Rough figures, taken from calculations and perturbed at random

When the nearest-neighbour configuration of Sc on the Hf sublattice and Zr on the Hf sublattice in monoclinic HfO2 [P21/c] is calculated with approximate HSE06, the neutral binding energy is 0.35 eV. When a F_O substitution paired with Si at a Ge site in tetragonal GeO2 is calculated with approximate HSE06, the binding energy (positive if they attract) (between neutral defects) is 0 eV. We ran approximate HSE06 on a copper atom occupying a gallium site next to a tin atom occupying a gallium site in zinc-blende GaAs and found that its binding energy (positive if they attract) (Cu_Ga(-1) + Sn_Ga(+1) → Cu_Ga–Sn_Ga(0)) is 0.09 eV. We ran approximate HSE06 on Ga substituting for Si in the first coordination shell of B on the C sublattice in 4H-SiC [P63mc] and found that its energy released by the reaction B_C(-1) + Ga_Si(-1) → B_C–Ga_Si(-2) is -1.08 eV. We ran approximate HSE06 on a single Zn atom replacing Al and substitutional Ti on the Al site side by side in α-Al2O3 and found that its equilibrium binding energy at the valence band's top is 0.03 eV. We ran approximate HSE06 on Ga on Zn's site next to W on In's site in crystalline InGaZnO4, with Ga and Zn ordered in rows and found that its binding energy (positive if they attract) (Ga_Zn(+1) + W_In(+1) → Ga_Zn–W_In(+2)) is -0.13 eV. We ran approximate HSE06 on the nearest-neighbour pair of the Mo_W substitutional defect and a vacancy left by a missing W atom in bulk 2H-WSe2 and found that its binding energy (attraction positive) for Mo_W(0) + v_W(-1) → Mo_W–v_W(-1) is 0.37 eV. When a complex of a N atom occupying an O site and Sn at a Si site in alpha-quartz SiO2 [P3221] is calculated with approximate HSE06 (remark: the host may rearrange around N_O–Sn_Si(+2)), the binding energy of the complex formed via N_O(+1) + Sn_Si(0) + h⁺ → N_O–Sn_Si(+2) is 1.29 eV.